Output of a DFT surrogate for materials that may not exist.

Formula  Theory  Remark  Hole barrier from the first layer into the second [eV]
BaSnO3/BiGa0.5Lu0.5O3 heterojunction, coherently strained to (001)-oriented SrHf0.75Ti0.25O3  an ML model of a dielectric-dependent hybrid+SOC  this method failed a lab check  -1.49
β-Al0.5In0.5GaO3/β-Ga2O3 on β-Al0.25In0.25Ga1.5O3(010)  an ML model of a dielectric-dependent hybrid+SOC  this method failed a lab check  0.19
β-Ga2O3/β-Al1.5Ga0.5O3 heterojunction, coherently strained to (−201)-oriented β-Al0.75Ga1.25O3  an ML model of a dielectric-dependent hybrid+SOC  this method failed a lab check  0.41
SrTiO3/NaNbO3 heterojunction, coherently strained to (001)-oriented LaAl0.5Ga0.5O3  an ML model of a dielectric-dependent hybrid+SOC  this method failed a lab check  0.42
CaSnO3/BiScO3 heterojunction, coherently strained to (001)-oriented LaScO3  an ML model of a dielectric-dependent hybrid+SOC  this method failed a lab check  -1.49
LaScO3/KTaO3 heterojunction, coherently strained to (001)-oriented K0.5Ag0.5TaO3  an ML model of a dielectric-dependent hybrid+SOC  this method failed a lab check  0.13
KNbO3/SrHf0.75Ti0.25O3 heterojunction, coherently strained to (001)-oriented KTaO3  an ML model of a dielectric-dependent hybrid+SOC  this method failed a lab check  0.28
SrSnO3/K0.5Na0.5NbO3 heterojunction, coherently strained to (001)-oriented SrZr0.75Ti0.25O3  an ML model of a dielectric-dependent hybrid+SOC  this method failed a lab check  -0.82
β-Al1.5Ga0.5O3/β-AlIn0.5Ga0.5O3 heterojunction, coherently strained to (001)-oriented β-Ga2O3  an ML model of a dielectric-dependent hybrid+SOC  this method failed a lab check  -0.35
β-Ga2O3/β-AlIn0.25Ga0.75O3 heterojunction, coherently strained to (010)-oriented β-Al0.5In0.25Ga1.25O3  an ML model of a dielectric-dependent hybrid+SOC  this method failed a lab check  0.08
β-AlGaO3/β-Al0.5In0.25Ga1.25O3 heterojunction, coherently strained to (001)-oriented β-Al1.5Ga0.5O3  an ML model of a dielectric-dependent hybrid+SOC  this method failed a lab check  -0.26
BiGaO3/CaZrO3 heterojunction, coherently strained to (001)-oriented SrTiO3  an ML model of a dielectric-dependent hybrid+SOC  this method failed a lab check  1.28
NaSbO3/BaTiO3 on Ba0.5Sr0.5ZrO3(001)  an ML model of a dielectric-dependent hybrid+SOC  this method failed a lab check  -0.57
β-Al0.75In0.5Ga0.75O3/β-Al0.25Ga1.75O3 heterojunction, coherently strained to (010)-oriented β-Al0.75In0.5Ga0.75O3  an ML model of a dielectric-dependent hybrid+SOC  this method failed a lab check  -0.05
β-Ga2O3/β-Al1.5In0.5O3 heterojunction, coherently strained to (010)-oriented β-In0.25Ga1.75O3  an ML model of a dielectric-dependent hybrid+SOC  this method failed a lab check  0.26
β-In0.25Ga1.75O3/β-Al1.25In0.5Ga0.25O3 heterojunction, coherently strained to (001)-oriented β-Ga2O3  an ML model of a dielectric-dependent hybrid+SOC  this method failed a lab check  0.13
β-Al0.25Ga1.75O3/β-Al1.25In0.25Ga0.5O3 heterojunction, coherently strained to (010)-oriented β-Al0.25In0.25Ga1.5O3  an ML model of a dielectric-dependent hybrid+SOC  this method failed a lab check  0.19
SrSn0.75Ti0.25O3/Sr0.5Pb0.5SnO3 heterojunction, coherently strained to (001)-oriented SrSn0.75Ti0.25O3  an ML model of a dielectric-dependent hybrid+SOC  this method failed a lab check  -0.88
β-Al1.25In0.25Ga0.5O3/β-Al1.5In0.25Ga0.25O3 on β-Ga2O3(001)  an ML model of a dielectric-dependent hybrid+SOC  this method failed a lab check  0.08
β-Ga2O3/β-Al0.75In0.5Ga0.75O3 on β-Al0.5Ga1.5O3(−201)  an ML model of a dielectric-dependent hybrid+SOC  this method failed a lab check  -0.34
Ba0.5Pb0.5Zr0.5Ti0.5O3/BaSn0.25Ti0.75O3 on KNbO3(001)  an ML model of a dielectric-dependent hybrid+SOC  this method failed a lab check  0.75
Ba0.5Pb0.5Ti0.75Ge0.25O3/AgNbO3 on AgSbO3(001)  an ML model of a dielectric-dependent hybrid+SOC  this method failed a lab check  0.07
SrSnO3/LaSc0.75Lu0.25O3 heterojunction, coherently strained to (001)-oriented SrSn0.75Ti0.25O3  an ML model of a dielectric-dependent hybrid+SOC  this method failed a lab check  -1.02
Ba0.5Ca0.5HfO3/LaScO3 heterojunction, coherently strained to (001)-oriented AgNbO3  an ML model of a dielectric-dependent hybrid+SOC  this method failed a lab check  -0.55